Surrogate-model predictions for materials that may not exist (not calculations)

ML-DFT-r2SCAN run on TmSc3O6 (R3) finished: m_h* = 3 m_e
ML-DFT-r2SCAN run on scandium cobalt silicide (ScCoSi) (P4/nmm), (112) slab finished: E_ads(S) from r2SCAN = -3.0 eV
ML-DFT-r2SCAN run on amorphous La78Mn22 oxide (remark: a learned potential made the glass) finished: total dielectric constant (electronic + ionic) = 22
ML-DFT-r2SCAN run on TiOS (P213) finished: electronic dielectric constant = 11